Estimated by a model fitted to DFT

According to ML-estimated r²SCAN+rVV10, TiSi(001)/Cu2GeTe3(101) has an ideal work of separation (W_sep) of 1.72 J m-2.